Estimated by a model fitted to DFT

Formula	Method	Remark	Work of separation [J/m2]
Zr5Si3(10-10)/NbIr3(110) interface	estimated r2SCAN+rVV10	-	5.77
Ru7B3(0001)/MgPd(111) interface	estimated r2SCAN+rVV10	-	3.3
R32 Ni3Se2(10-11) on Fm-3m Pt(100)	estimated r2SCAN+rVV10	-	2.49
Pm-3m NiAl(110) on Pnma CoB(110)	estimated r2SCAN+rVV10	-	4.22
PtSe2(0001)/Zr2InN(10-10) interface	estimated r2SCAN+rVV10	-	1.16
P63/mmc Ti2GaN(0001) on F-43m BN(111)A	estimated r2SCAN+rVV10	this method failed a lab check: work of separation	4.96
NiGe(001)/TiO2(101) (I41/amd) interface	estimated r2SCAN+rVV10	this method failed a lab check: work of separation	0.62
PdCu3(100)/Bi2Se3(0001) interface	estimated r2SCAN+rVV10	this method failed a lab check: work of separation	1.21
Al3Sc(111)/anti-anatase-structured Mo2N(101)	estimated r2SCAN+rVV10	this method has passed no lab check, and failed one on pairs that react	3.22
CaSO4(100)/YVO4(100) interface	estimated r2SCAN+rVV10	-	1.19
SrTiO3(100)/ZnAl2Se4(001) interface	estimated r2SCAN+rVV10	-	1.52
I4/mmm WSi2(001) on P42/n Nb3Si(100)	estimated r2SCAN+rVV10	-	4.16
CoB(001)/Ti3SiC2(0001) interface	estimated r2SCAN+rVV10	-	5.95
body-centered cubic W(110)/Nb2Se(001) interface	estimated r2SCAN+rVV10	-	2.52
Mg(0001)/FeB-structured TiSi(001)	estimated r2SCAN+rVV10	this method has passed no lab check, and failed one on pairs that react	1.65
VB(010)/ZrSiO4(110) interface	estimated r2SCAN+rVV10	this method failed a lab check: work of separation	1.97
Ni3Sn4(001)/YMg(100) interface	estimated r2SCAN+rVV10	-	2.53
Rh(110)/CaBr2(010) interface	estimated r2SCAN+rVV10	this method failed a lab check: work of separation	0.83
TiN(001)/B-terminated aluminium diboride-structured ScB2(0001)	estimated r2SCAN+rVV10	this method has passed no lab check, and failed one on pairs that react	2.64
MgAu(110)/MgF2(110) interface	estimated r2SCAN+rVV10	this method failed a lab check: work of separation	0.62
Ni(111)/ZrIr3(100) interface	estimated r2SCAN+rVV10	-	4.79
PtTe(0001)/CrB(111) interface	estimated r2SCAN+rVV10	-	1.33
cubic SrZrO3(110)/MnF2(110) interface	estimated r2SCAN+rVV10	-	1.36
TiN(001)/MoN-terminated δ-MoN-structured MoN(11−20)	estimated r2SCAN+rVV10	this method has passed no lab check, and failed one on pairs that react	3.25